compound & space group & system & functional & remark & result \\
\hline
Hf2FeNiO7 & P21/m & - & ML-r2SCAN+U & - & modulus of rigidity 84 GPa \\
Pd8Si2P & C2/m & - & ML-r²SCAN & - & unscreened plasma frequency 4.48 eV \\
In0.0625Al0.25Ga0.6875As0.125P0.875–In0.375Al0.125Ga0.5As0.9375Sb0.0625 heterointerface, coherently strained to (001)-oriented AlP & - & - & ML-HSE06 + spin-orbit coupling & this method failed a lab check & VBM of the first layer relative to the second layer -0.92 eV \\
Al & P63/mmc & dilute Ga solute & ML-r²SCAN & - & solution energy E_sol (elemental solute reference) 0.36 eV \\